crystal; symmetry; functional; remark; result
HfSn on 6H-SiC(0001); -; ML-DFT-r2SCAN; -; areal energy density of the interface 1.34 J/m^2
Cr1 Tc2 Ti1; #225; ML-DFT-r2SCAN; -; room-temperature resistivity 15.4 μΩ·cm
Cr3Pt2N2; P63/mmc; ML-r2SCAN, quasi-harmonic to first order; -; mean linear thermal expansion coefficient at 300 K from r2SCAN 8.8 ppm/°C
Ca1 Dy2 S4; #122; ML-DFT-HSE06; -; high-frequency dielectric constant 6.39
bilayer MnI2; -; ML-r2SCAN+rVV10; this method failed a lab check; work of adhesion (Wad) 0.198 J/m^2
Pb1 Pt4; #83; ML-DFT-r2SCAN; -; compression modulus 194 GPa
a-Al0.5Sn0.5O1.07N0.46/GaN gate stack; -; ML-r2SCAN with hybrid band edges; "a learned potential made the glass; this method failed a lab check"; ΔEc (insulator relative to the semiconductor) -0.22 eV
As5 Cs2 Cu4 Ir2 Mn14 Rh2; #164; ML-DFT-r2SCAN; -; G-modulus 25.9 GPa